Within ML-r2SCAN+rVV10 shifted to the HSE06 gap, trigonal Rb2FeO2 (P-3m1) is found to have an efficiency of an ideal solar cell 0.5 μm thick by direct absorption of 3.0 %.
Within ML-r2SCAN+U shifted to the HSE06 gap, monoclinic K6WSO7 (P2_1/c) is found to have an efficiency of an ideal solar cell 0.5 μm thick by direct absorption of 0.9 %.
Within ML-r2SCAN+rVV10 shifted to the HSE06 gap, monoclinic ordered Cs0.5Rb0.5AgS (P2_1/m) is found to have an efficiency of an ideal solar cell 0.5 μm thick by direct absorption of 4.0 %.
triclinic Bi2CuGe4O12 (P-1) was studied in ML-r2SCAN shifted to the HSE06 gap, where its efficiency of an ideal solar cell 0.5 μm thick by direct absorption equals 0.0 %.
Ba2MoTiO6 (P21/c) was studied in ML-r2SCAN+U shifted to the HSE06 gap, where its efficiency of an ideal solar cell 0.5 μm thick by direct absorption equals 15.3 %.
Within ML-r2SCAN shifted to the HSE06 gap, trigonal Ba3ZnGe5O14 (P321) is found to have an efficiency of an ideal solar cell 0.5 μm thick by direct absorption of 0.0 %.
hexagonal Ba3Cr2O9 (P6_3/mmc) was studied in ML-r2SCAN shifted to the HSE06 gap, where its efficiency of an ideal solar cell 0.5 μm thick by direct absorption equals 5.0 %.
CuIrV2O8 (P-3) was studied in ML-r2SCAN shifted to the HSE06 gap, where its efficiency of an ideal solar cell 0.5 μm thick by direct absorption equals 25.6 %.
Within ML-r2SCAN shifted to the HSE06 gap, orthorhombic Ba(BF4)F (Amm2) is found to have an efficiency of an ideal solar cell 0.5 μm thick by direct absorption of 0.0 %.
triclinic Ca3Mn2Ga2O10 (P-1) was studied in ML-r2SCAN+U shifted to the HSE06 gap, where its efficiency of an ideal solar cell 0.5 μm thick by direct absorption equals 4.5 %.
Within ML-r2SCAN shifted to the HSE06 gap, Hg2PuF8 (C2) is found to have an efficiency of an ideal solar cell 0.5 μm thick by direct absorption of 0.4 %.
rhombohedral IrSe2I (R3m) was studied in ML-r2SCAN+rVV10 shifted to the HSE06 gap, where its efficiency of an ideal solar cell 0.5 μm thick by direct absorption equals 19.6 %.